Predictions of a model fitted to DFT for possibly hypothetical materials.

Formula  Symmetry  System  Method  Migration barrier [eV]
SrTi2O5  C2  Sr migration by the vacancy mechanism, charge: 2, path: the easiest  ML-r2SCAN on a learned potential's paths  2.69